Properties predicted by machine learning for materials that may not exist (not simulated directly):

crystal	space group	case	method	remark	result
Pb(111) on Si3N4(0001) (β-silicon nitride structure)	-	-	ML-r2SCAN+rVV10 with HSE06 band edges	-	electron barrier 3.72 eV
La2Pd5Zn	I4mm	-	ML-r2SCAN meta-GGA	-	formation energy -0.76 eV per atom
orthorhombic antiperovskite Ba₃GeO (010) on a bcc Mo (110) substrate	-	-	ML-r2SCAN+rVV10	this method failed a lab check	work of separation 1.68 J/m²
Al7IrB16	Pmm2	(120) surface	ML-r2SCAN meta-GGA	-	surface energy 1.73 J/m²
P₂Sr(001) slab	P2₁/c	from the bulk band edges	ML-HSE06 hybrid DFT	-	ionization energy 3.96 eV
Ge₃S₅Sc₆Se₁₀(101̄1) slab	R3	-	ML-r2SCAN+rVV10	-	surface energy 0.57 J/m²
AuMnNNi₂	P4/mmm	-	ML-r2SCAN meta-GGA	-	plasma frequency 3.21 eV
V3Pd on ZnO(10-10)	-	-	ML-r2SCAN meta-GGA	-	interface energy 0.68 J/m²
a-Sb₅₆Se₂₇Mg₁₇	-	-	ML-r2SCAN meta-GGA	a learned potential made the glass	static dielectric constant 30.5
X₁-La₂SiO₅ (010) on a tetragonal Sr₂TiO₄ (001) substrate	-	-	ML-r2SCAN+rVV10	this method failed a lab check	work of separation 0.92 J/m²
MnSe₃Zr	Pnma	Sb substitutional on Se	ML-DD-RSH-CAM	further charges may be stable	transition level above valence band (+1/0) 0.40 eV
Co₃Mn₅Si₁₆	Cm	-	ML-SCAN	-	predicted band gap 0.00 eV